Estimates, from a fitted model

# ML-estimated volume per atom V₀ [Å³]; ML-estimated modulus of compression [GPa]; ML-estimated characteristic Debye temperature [K]; ML-estimated heat conductivity [W/(m K)]; ML-estimated maximum zone-centre phonon frequency [THz]
Ga2V3H3O9, 9.29 151 559 5.2 49
Sr4Ni6TcP6O27, 11.96 91 470 3.0 35
Li2MnO2Cl, 12.59 47.6 412 3.1 23
La₃MnGa₂₄In₈ (Pm3̄m), 20.3 68 231 16 6.8
K3BeAlSi2O8, 13.72 74 515 2.2 33
EuSc₂S₄, 21.3 79 338 1.8 11
TaCu₂Te₂, 20.8 52 184 3.9 7.1
C₁₂H₁₂CdCl₁.₈F₀.₂N₂O₂, 11.36 13.3 245 1.7 99
NaSbSO₄F₂, 14.64 22.1 249 1.1 35
RbAs(HO₂)₂, 14.18 25.4 260 1.3 67
Cs₂KPO₄, 19.58 34.7 224 0.8 30
Cs₂PdS₂, 29.7 32.6 174 1.2 10
Cs2In0.07Sn0.97I5.93, 44.4 10.5 97.9 0.40 5.2
RbOsBrO₃, 21.4 17.6 157 1.6 26
Ba2Bi, 43.4 26.4 141 0.76 3.3
CuSbN2, 13.41 124 384 17 21
NaZnH₄SO₆F, 9.93 41.6 393 1.1 91
Te₉SeBrNF₅, 25.3 24.3 155 0.63 18
Lu₄Bi₂O₉, 14.52 105 311 1.9 21
H₄B₁₂CoO₂₄, 9.63 51 555 5.3 75
Ba₂Si₂Pb₇S₄O₂₆, 14.66 56 264 1.0 36
CaScBiO₄, 14.02 90 383 1.7 20
Lu₄Ge₆Fe₇, 16.00 122 317 5.8 8.5
RuC₄Cl₂O₄, 18.37 8.1 192 2.9 60